| Formula | Method | Remark | ε_s |
|---|---|---|---|
| amorphous Hf61Si20Al19 oxide | ML-DFT-r2SCAN | a learned potential made the glass | 13 |
| amorphous W16.8Si16.2O35.5N31.5 | ML-DFT-r2SCAN | a learned potential made the glass | 11 |
| amorphous Hf63Si19Co18 oxide | ML-DFT-r2SCAN | a learned potential made the glass | 15 |
| amorphous Ge24.4In4.7Ta4.3O66.6 | ML-DFT-r2SCAN | a learned potential made the glass | 9 |
| amorphous Sc61Al39 oxide | ML-DFT-r2SCAN | a learned potential made the glass | 15 |
| amorphous Si12.6Al11.7B11.3Ba4.9O49.4N10.1 | ML-DFT-r2SCAN | a learned potential made the glass | 6.9 |
| amorphous La45Hf28Ba22Al5 oxide | ML-DFT-r2SCAN | a learned potential made the glass | 20 |
| amorphous La24.7Hf11.2Si1.5O62.5 | ML-DFT-r2SCAN | a learned potential made the glass | 23 |